Properties predicted by machine learning for possibly hypothetical materials

ML-DFT-r2SCAN predicts that Rh3Al6S2N (P2/m, #10) has a predicted bandgap energy of 0.00 eV.